Neural-network predictions for real and hypothetical materials (not first-principles results)

Sr3Hf2O7 (I4/mmm), Pm on Sr's site | ML-HSE06 (remark: further charges may be stable; 4f levels left out) | (0/1+) charge transition level above the VBM 5.27 eV
monoclinic Rb-Tl-Bi compound Rb2Tl3Bi (C2/m) | ML-r2SCAN+rVV10 | G 7.2 GPa
GaAsSb (Sb fraction 0.625)/Al0.5Ga0.5As0.1875Sb0.8125 interface grown on InP(001) | ML-HSE06 + spin-orbit coupling (remark: this method failed a lab check) | barrier height for holes going from the first layer to the second layer 0.04 eV
Al2O3(01-12) [R-3c] with a BaMg2As2(0001) [P-3m1] overlayer | ML-r2SCAN+rVV10 with HSE06 band edges | barrier height for holes going from the film to the substrate 3.87 eV